# Learned estimates of DFT results for materials that may not exist (not simulated directly)

amorphous P0.6Bi0.4O1.5 on 4H-SiC by ML-r2SCAN with hybrid band edges (remark: a learned potential made the glass; this method failed a lab check) => electron barrier height 1.68 eV
film of amorphous Ta0.8Ti0.2O2.4 on 4H-SiC by ML-r2SCAN with hybrid band edges (remark: a learned potential made the glass; this method failed a lab check) => electron barrier height 0.19 eV
film of amorphous GaO1.71Sn0.19 on 1L MoTe2 by ML-r2SCAN with hybrid band edges (remark: a learned potential made the glass; this method failed a lab check) => electron barrier height -0.77 eV
film of amorphous Hf2La2O7 on 1L MoSe2 by ML-r2SCAN with hybrid band edges (remark: a learned potential made the glass; this method failed a lab check) => electron barrier height 3.00 eV
film of amorphous TaO2.14P0.24 on GaN by ML-r2SCAN with hybrid band edges (remark: a learned potential made the glass; this method failed a lab check) => electron barrier height 1.34 eV
amorphous Be0.9Ge0.1O1.1 on 4H-SiC by ML-r2SCAN with hybrid band edges (remark: a learned potential made the glass; this method failed a lab check) => electron barrier height 1.54 eV
film of amorphous Al0.9Zr0.1O1.33N0.15 on Ga2AsP by ML-r2SCAN with hybrid band edges (remark: a learned potential made the glass; this method failed a lab check) => electron barrier height 1.81 eV
film of amorphous Al0.5Ta0.5O1.22N0.52 on Si3Ge by ML-r2SCAN with hybrid band edges (remark: a learned potential made the glass; this method failed a lab check) => electron barrier height 0.68 eV
film of amorphous Al0.7Si0.3N1.1 on GaN by ML-r2SCAN with hybrid band edges (remark: a learned potential made the glass; this method failed a lab check) => electron barrier height 1.40 eV
film of amorphous MgHfO3 on GaAs by ML-r2SCAN with hybrid band edges (remark: a learned potential made the glass; this method failed a lab check) => electron barrier height 2.11 eV
amorphous Si0.9Hf0.1O2 on monolayer WS2 by ML-r2SCAN with hybrid band edges (remark: a learned potential made the glass; this method failed a lab check) => electron barrier height 2.75 eV
amorphous Ta0.9Y0.1O2.4 on Ge by ML-r2SCAN with hybrid band edges (remark: a learned potential made the glass; this method failed a lab check) => electron barrier height 1.70 eV